Estimates for ideal, clean interfaces

delafossite PtCoO2(01-12) grown on cubic KZnF3(110)
functional: estimated r²SCAN+rVV10
remark: this method failed a lab check: work of separation
work of separation: 0.8 J/m²

F-43m NbFeSb(110) on P4/mmm K2PdCl4(201)
functional: estimated r²SCAN+rVV10
work of separation: 0.9 J/m²

cubic YZn(100) grown on trigonal La2O2S(01-11)
functional: estimated r²SCAN+rVV10
remark: this method failed a lab check: work of separation
work of separation: 1.3 J/m²

cubic Pd3Sn(111) grown on cubic YSe(100)
functional: estimated r²SCAN+rVV10
work of separation: 1.9 J/m²

Sr(111) on Sc-ended ScB2(11−21) (aluminium diboride structure)
functional: estimated r²SCAN+rVV10
remark: this method has passed no lab check, and failed one on pairs that react
work of separation: 1.1 J/m²

cubic HfW2(110) grown on orthorhombic LaGaO3(100)
functional: estimated r²SCAN+rVV10
remark: this method failed a lab check: work of separation
work of separation: 3.2 J/m²

fcc Cu(111) grown on CsCl-type PrHg(110)
functional: estimated r²SCAN+rVV10
work of separation: 2.4 J/m²

cubic GaAs(111)B grown on trigonal SrMg2Sb2(0001)
functional: estimated r²SCAN+rVV10
work of separation: 1.2 J/m²

hexagonal PtSb(10-10) grown on cubic Si(100)
functional: estimated r²SCAN+rVV10
remark: this method failed a lab check: work of separation
work of separation: 1.8 J/m²

P6/mmm ScB2(10-11) on R-3m NaYS2(10-14)
functional: estimated r²SCAN+rVV10
remark: this method failed a lab check: work of separation
work of separation: 0.9 J/m²

hexagonal CdSe(11-20) grown on cubic MnS(100)
functional: estimated r²SCAN+rVV10
work of separation: 0.5 J/m²

C15 HfMo2(100) grown on tetragonal Si3Ge(112) [diamond structure (110)]
functional: estimated r²SCAN+rVV10
remark: this method failed a lab check: work of separation
work of separation: 4.6 J/m²

P63/mmc PtSb(10-11) on P6/mmm SrPd5(11-21)
functional: estimated r²SCAN+rVV10
work of separation: 2.6 J/m²

cubic LaPb3(111) grown on Td-WTe2(001)
functional: estimated r²SCAN+rVV10
work of separation: 0.6 J/m²

CsCl-type ThTe(110) grown on cubic AlP(110)
functional: estimated r²SCAN+rVV10
remark: this method failed a lab check: work of separation
work of separation: 1.5 J/m²

tetragonal PdHg(110) grown on fluorite CaF2(111)
functional: estimated r²SCAN+rVV10
remark: this method failed a lab check: work of separation
work of separation: 0.3 J/m²

trigonal SrZn2As2(10-11) grown on tetragonal CuGaSe2(101)
functional: estimated r²SCAN+rVV10
work of separation: 0.6 J/m²

orthorhombic SrNbO3(100) grown on cubic Li2S(110)
functional: estimated r²SCAN+rVV10
remark: this method failed a lab check: work of separation
work of separation: 1.3 J/m²

zinc-blende ZnTe(110) grown on perovskite LaLuO3(001)
functional: estimated r²SCAN+rVV10
work of separation: 1.2 J/m²

Pnma Ru2Si(001) on R3m InSe(0001)
functional: estimated r²SCAN+rVV10
remark: this method failed a lab check: work of separation
work of separation: 0.9 J/m²

monoclinic Ta2Se3(10-1) grown on hexagonal VP(10-10)
functional: estimated r²SCAN+rVV10
work of separation: 0.5 J/m²

α-Ti3AlC2(0001) grown on rhombohedral Ge4As2Te7(0001)
functional: estimated r²SCAN+rVV10
remark: this method failed a lab check: work of separation
work of separation: 2.4 J/m²

rhombohedral PdCoO2(01-15) grown on tetragonal Mo5Si3(110)
functional: estimated r²SCAN+rVV10
work of separation: 3.5 J/m²

rhombohedral NaTlO2(10-14) grown on tetragonal Sr2ZnN2(001)
functional: estimated r²SCAN+rVV10
work of separation: 0.9 J/m²

cubic PbTe(100) grown on orthorhombic AlInN2(010) [wurtzite (10-10)]
functional: estimated r²SCAN+rVV10
work of separation: 1 J/m²

P-3m1 Ta2C(0001) on P63/mmc V2AlC(0001)
functional: estimated r²SCAN+rVV10
work of separation: 5.8 J/m²

scheelite CaWO4(112) grown on orthorhombic Ba2ZnSb2(010)
functional: estimated r²SCAN+rVV10
work of separation: 0.8 J/m²

orthorhombic PdSi(011) grown on rhombohedral Ni3Se2(10-11)
functional: estimated r²SCAN+rVV10
work of separation: 1.5 J/m²

film of Al3Sc(111) on molybdenum disilicide-type WSi2(101)
functional: estimated r²SCAN+rVV10
remark: this method has passed no lab check, and failed one on pairs that react
work of separation: 2.7 J/m²

rhombohedral Ni3C(01-12) grown on monoclinic Nb2Se(100)
functional: estimated r²SCAN+rVV10
work of separation: 2.9 J/m²

Fm-3m YP(100) on Fd-3m Si(111)
functional: estimated r²SCAN+rVV10
remark: this method failed a lab check: work of separation
work of separation: 1.4 J/m²

I4/mcm Pt3Ge(112) on Pnma CaTiO3(001)
functional: estimated r²SCAN+rVV10
remark: this method failed a lab check: work of separation
work of separation: 1.3 J/m²